Estimated by a model fitted to DFT

P6̄m2 WC(101̄0)/R3̄m RbDyS₂(101̄4) junction / surrogate r2SCAN+rVV10 (remark: this method failed a lab check: work of separation) / interface separation energy: 1 J/m^2
Fm3̄m Co₂FeAl(100)/P4₂/mnm NiF₂(110) junction / surrogate r2SCAN+rVV10 (remark: this method failed a lab check: work of separation) / interface separation energy: 1 J/m^2
Pnma NdScO₃(101)/Pnma CsPbBr₃(010) junction / surrogate r2SCAN+rVV10 / interface separation energy: 1.1 J/m^2
Fm3̄m Pd(110)/I4/mmm TiH₂(101) junction / surrogate r2SCAN+rVV10 / interface separation energy: 3.5 J/m^2